ML-HSE06 + spin-orbit coupling gives the In<sub>0.75</sub>Ga<sub>0.25</sub>Sb/AlSb heterojunction, coherently strained to (001)-oriented InAs<sub>0.4375</sub>Sb<sub>0.5625</sub> (remark: this method failed a lab check) a valence-band edge of the first layer above that of the second layer of 0.41 eV.

ML-r²SCAN predicts that non-crystalline Si<sub>0.4</sub>Al<sub>0.36</sub>Ta<sub>0.24</sub>O<sub>1.248</sub>N<sub>0.461</sub> (remark: a learned potential made the glass) has a formation energy of -2.40 eV per atom.

ML-r²SCAN predicts that the (010) face of Pb<sub>3</sub>Ti<sub>5</sub> (Cmcm) has an electron work function of 4.33 eV.

ML-BEEF-vdW, on RPBE's structures gives the (110) face of Sc<sub>2</sub>Ba<sub>2</sub>Se<sub>5</sub> (Cmc2<sub>1</sub>) an E<sub>ads</sub>(H) from BEEF-vdW of 0.92 eV.

ML-r²SCAN gives IrSr on amorphous Al2O3 (remark: a learned potential made the glass; this method failed a lab check) an EWF of 3.29 eV.

ML-r²SCAN+rVV10 predicts that Sn<sub>2</sub>Ni<sub>3</sub>Ge<sub>3</sub>P<sub>6</sub> (I-43m) (temperature: 300) has a direction-averaged phonon thermal conductivity of the isotopically pure crystal at 300 K from the Boltzmann transport equation with r2SCAN of 5.9 W/(m·K).

ML-r²SCAN+rVV10 with HSE06 band edges predicts that the In(101)–single-layer ZrS<sub>2</sub> interface (remark: this method failed a lab check) has a Schottky barrier height for electrons of 0.28 eV.

ML-r²SCAN predicts that ZrCu<sub>2</sub>Te<sub>2</sub>Se (P2<sub>1</sub>) (at a temperature of 300 K) has a lattice thermal conductivity κ<sub>pure</sub> of isotopically pure material of 2.09 W/(m·K).

ML-r²SCAN predicts that Cd dissolved in Mo at 850 K has a ΔG<sub>seg</sub> at grain boundaries of -0.97 eV.

ML-r²SCAN+rVV10 predicts that TiAl(101) on LiTaO3(11−20) (lithium niobate structure) (remark: this method failed a lab check) has an interfacial cleavage energy of 2.10 J/m².

ML-r²SCAN predicts that the (112) face of Ni<sub>8</sub>Mn (I4/mmm) has a surface energy of 2.31 J/m².

ML-r²SCAN+U gives rutile-type copper difluoride (P4<sub>2</sub>/mnm) (at a temperature of 300 K) a lattice thermal conductivity κ<sub>pure</sub> of isotopically pure material of 7.5 W/(m·K).

ML-r²SCAN predicts that H in Pd at 750 K has a ΔG<sub>seg</sub> at grain boundaries of -0.11 eV.

ML-r²SCAN gives an amorphous SiO<sub>2</sub>/HfO<sub>2</sub> stack with an oxide layer whose cations are 75% phosphorus and 25% calcium (remark: a learned potential made the glass; this method failed a lab check; the HfO2 is largely crystalline) a shift in threshold voltage of -0.546 V.

ML-r²SCAN+U and HSE06 gives Pu<sub>2</sub>Ba<sub>5</sub>O<sub>12</sub> (P-1) an optical dielectric constant of 4.02.

ML-HSE gives Co4B6O13 (I-43m) an optical dielectric constant of 3.22.

ML-r²SCAN gives a-W<sub>67</sub>B<sub>15</sub>C<sub>11</sub>Ni<sub>7</sub> (remark: a learned potential made the glass) a material density of 16.21 g/cm³.

ML-r²SCAN+rVV10 with HSE06 band edges predicts that tetragonal Y<sub>2</sub>Ge<sub>2</sub>O<sub>7</sub>(001) grown on cubic Ar(111) has a valence-band edge of the film above that of the substrate of 3.44 eV.

ML-r²SCAN+rVV10 predicts that the Au(110)–single-layer ZrSe<sub>3</sub> interface has an energy per unit area to separate the interface into unrelaxed slabs of 1.08 J/m².

an ML model of a dielectric-dependent hybrid + spin-orbit coupling gives Ba0.5Pb0.5ZrO3/BaSn0.25Ti0.75O3 on KTaO3(001) (remark: this method failed a lab check) a valence-band edge of the first layer above that of the second layer of 0.74 eV.

ML-r²SCAN gives non-crystalline 52.5SrO–32.8TiO<sub>2</sub>–9.3La<sub>2</sub>O<sub>3</sub>–5.5SiO<sub>2</sub> (mol%) (remark: a learned potential made the glass) a formation energy of -3.24 eV per atom.

ML-r²SCAN+rVV10 gives Yb<sub>2</sub>Ge<sub>5</sub>TeO<sub>15</sub> (P-1) a m<sub>h</sub> of 6.9 m₀.

ML-r²SCAN and HSE06 gives Mg<sub>2</sub>BeO<sub>3</sub> (C2/m) an optical dielectric constant of 2.93.

ML-r²SCAN+rVV10 predicts that the (11-3) surface of CsAg3Se2 (C2/m) (from the bulk band edges) has an ionization potential (IP) of 4.48 eV.

ML-r²SCAN gives Pd<sub>50</sub>MgC<sub>2</sub> (P-42m) a ΔE<sub>f</sub> of -0.01 eV per atom.

ML-r²SCAN gives AgV<sub>6</sub>Sc (P4/mmm) a K<sub>0</sub> of 103 GPa.

ML-r²SCAN gives Tl<sub>3</sub>Co on a-ZrO<sub>2</sub>, with 7 interfacial O atoms per nm² (remark: a learned potential made the glass; this method failed a lab check) an EWF of 4.87 eV.

ML-r²SCAN+rVV10 with HSE06 band edges gives the Pt(110)–single-layer Bi<sub>2</sub>Te<sub>3</sub> interface (remark: this method failed a lab check) a Schottky barrier height for electrons of -0.45 eV.

ML-r²SCAN+rVV10 predicts that BSb<sub>7</sub>Te<sub>6</sub>Se<sub>2</sub>S<sub>4</sub> (P6<sub>3</sub>) has a shear modulus of elasticity of 13.6 GPa.

ML-r²SCAN with HSE06 band edges gives the Yb self-interstitial (Yb<sub>i</sub>) in HfY<sub>2</sub>YbSe<sub>6</sub> (R3) (at the allowed chemical potentials that minimize its formation energy) (remark: further charges may be stable) a formation energy (E<sub>F</sub> = E<sub>g</sub>/2) of 1.42 eV.

ML-r²SCAN predicts that TiV2In5 (I4/mmm) has a plasma frequency ω<sub>p</sub> of 2.37 eV.

an ML model of a learned potential gives non-crystalline Ta<sub>0.59</sub>Si<sub>0.41</sub>O<sub>1.449</sub>N<sub>0.564</sub> a mass density ρ<sub>m</sub> of 5.55 g/cm³.